# Predictions of a model fitted to DFT for materials that may not exist

| Crystal | Symmetry | Case | Functional | Remark | Result |
|---|---|---|---|---|---|
| yttrium palladium oxide (Y₂Pd₂O₅) | P6₃/mcm | N incorporated on the O sublattice (N_O) | ML-r2SCAN with HSE06 band edges | further charges may be stable | acceptor level (0/-) above Ev 1.52 eV |
| C₂₄H₂₀Br₂O₂ | P1̄ | - | ML-r2SCAN+rVV10 | - | average electron effective mass 5.1 m_0 |
| film of K (110) on fluorite-structured NiSi₂ (111) | - | - | ML-r2SCAN+rVV10 | this method failed a lab check | work of separation 1.21 J m⁻² |
| CaCd₂As₂ (0001)/ScCl₃ (0001) | - | - | ML-r2SCAN+rVV10 | this method failed a lab check | work of separation 0.25 J m⁻² |
| HfRh₃/6H-SiC (0001̄) Schottky contact | - | - | ML-r2SCAN with HSE06 band edges | this method failed a lab check | electron injection barrier 1.13 eV |
| Ti₂CCl₂/ML SnO contact | - | - | ML-r2SCAN+rVV10 with HSE06 band edges | this method failed a lab check | electron injection barrier 2.63 eV |
| Mo4Re2Ge3C3 | Pmmm | - | ML-DFT (r2SCAN) | - | estimated VBM–CBM gap 0.00 eV |
| LaScO₃/Sr₀.₅Pb₀.₅Sn₀.₇₅Ti₀.₂₅O₃ heterojunction on La₀.₅Bi₀.₅Al₀.₂₅Sc₀.₇₅O₃(001) | - | - | an ML model of a dielectric-dependent hybrid + SOC | this method failed a lab check | valence band offset (LaScO₃ relative to Sr₀.₅Pb₀.₅Sn₀.₇₅Ti₀.₂₅O₃) -0.62 eV |
| CsNa2SnHgBiTe6 | P-1 | - | ML-r2SCAN and r2SCAN+rVV10 | - | static εr 18.4 |
| Zn3Fe5Cu5Ir5O2 | Fdd2 | (331) surface | ML-DFT (r2SCAN) | - | surface energy γ 1.76 J m⁻² |
| MnZr/a-SiO₂ interface | - | - | ML-DFT (r2SCAN) | a learned potential made the glass | unrelaxed work of adhesion 2.43 J m⁻² |
| film of Pd (111) on HfO₂ (210) (polar orthorhombic hafnia type) | - | - | ML-r2SCAN+rVV10 | this method failed a lab check | work of separation 1.47 J m⁻² |
| RbBaScWO₆ | F4̄3m | Rb self-interstitial (Rbᵢ) | ML-r2SCAN with HSE06 band edges | further charges may be stable | donor level (+/0) above Ev 3.42 eV |
| amorphous Se73Sc27 oxide | - | - | an ML model of a learned potential | - | density 3.64 g/cc |
| amorphous Si₀.₆₅La₀.₂₂Sc₀.₁₃O₁.₈₂₅ | - | - | an ML model of a learned potential | - | density 3.39 g/cc |
| HfSn/In₂AsP (001) Schottky contact | - | - | ML-r2SCAN with HSE06 band edges | this method failed a lab check | electron injection barrier -0.12 eV |